Estimates, from a fitted model

# ML-estimated compression modulus [gigapascals]; ML-estimated enthalpy of formation ΔH_f [eV/atom]; ML-estimated θ_D [kelvin]
InAsO3 is 67 -1.63 290
KAl(GeO3)2 is 80 -2.41 500
Zr2SiN (P63/mmc) is 180 -1.35 500
Li3TeF is 43 -1.94 370
Te4Ir is 65 -0.24 210
YS2 (Pmmn) is 80 -1.99 350
SrH4MoO6 (C2/c) is 38 -1.79 330
Mg2Mo3N is 170 -0.28 390